Machine-learning estimates for possibly hypothetical materials (not simulated directly)

According to ML-r2SCAN, the (001) surface of KGaCr2O8 in C2/m has an occupied surface-state level above the bulk VBM of 0.12 eV. At the ML-r2SCAN level, orthorhombic Ni₄Sn₃Sb in Pmm2 shows a Fermi-level density of states g(EF) in the presence of SOC of 0.46 per eV per atom. At the ML-PBEsol level, orthorhombic Mn₁₅Al₂Zn₁₁Ga₆Co₁₈ in Ibam shows a net magnetic moment μ of 0.96 μB per atom. At the ML-r2SCAN level, Al14GeP7Pt46 in P3m1 shows a Debye temperature (ΘD) of 287 K.